Surrogate-model predictions for real and hypothetical materials (not first-principles results):

* ScCa2TaN4 (scandium calcium tantalum nitride) (space group Pmn21): ML-r²SCAN maximum effective transverse piezoelectric coefficient e31,f 2.4 C/m²
* BeNb3GeSbS7 (space group P21212): ML-r2SCAN+rVV10 and r2SCAN maximum effective transverse piezoelectric coefficient e31,f 0.17 C/m²
* AgMgAlSe3 (silver magnesium aluminum selenide) (space group Cm): ML-r2SCAN+rVV10 and r2SCAN maximum effective transverse piezoelectric coefficient e31,f 0.28 C/m²
* Ca5Zr4HfO15 (calcium zirconium hafnium oxide) (space group Cm): ML-r²SCAN maximum effective transverse piezoelectric coefficient e31,f 0.7 C/m²